Learned estimates of DFT results for real and hypothetical materials (not first-principles results).

[ML-r²SCAN] MnNi₆Sn (No. 187): predicted E_gap = 0.00 eV
[ML-r²SCAN+rVV10 with HSE06 band edges] GaTe monolayer/Sc(0001) interface (remark: this method failed a lab check): electron barrier height = 0.90 eV
[ML-r²SCAN+rVV10 with HSE06 band edges] AgZnInSe3 (Cm), interstitial H (remark: further charges may be stable): (+/0) donor level above the valence band = 0.92 eV
[ML-r²SCAN] Ti₃FeGe₃Pd (No. 65): Drude plasma frequency = 2.40 eV
[ML-r²SCAN+rVV10] Sc₃TiMnP₅ (No. 6): formation enthalpy = -1.36 eV per atom
[ML-r²SCAN+rVV10] amorphous Si₀.₈₆Ti₀.₁₄Ox (remark: a learned potential made the glass): mass density (ρ) = 2.33 g/cm3
[ML-r²SCAN] amorphous aluminum hafnium silicon lanthanum oxynitride (Al₀.₃₁Hf₀.₂₈Si₀.₂₃La₀.₁₈O₀.₇₇N₀.₆₅₆) (remark: a learned potential made the glass): low-frequency dielectric constant = 16.0
[ML-HSE] La₃₅YMo₆O₇₂ (No. 1): ε_inf = 4.06
[ML-r²SCAN+rVV10] Ta₃Ni₂Pd₃W (No. 187): B_0 = 248 GPa
[ML-r²SCAN+rVV10] (001) LiSr₃Sn surface (No. 63): E_surf = 0.54 J/m^2
[ML-HSE] Y2TeS2 (I-42d): predicted E_gap = 2.14 eV
[ML-r²SCAN] ScTi₅In₆ (No. 59): B_0 = 92 GPa
[ML-r²SCAN] Ta3Nb on amorphous HfO2 (remark: a learned potential made the glass; this method failed a lab check): effective metal work function = 3.74 eV
[ML-r²SCAN] Zn(NO₃)₂ (No. 205), at 300 K: lattice thermal conductivity κ_pure of isotopically pure material = 1.31 W/(m K)
[ML-r²SCAN] amorphous silicon boron zirconium oxynitride (Si₀.₇₄B₀.₁₈Zr₀.₀₈O₀.₈₃₉N₀.₇₁₄) (remark: a learned potential made the glass): low-frequency dielectric constant = 6.59
[ML-r²SCAN] Rb2SiF6 (Fm-3m): predicted E_gap = 7.71 eV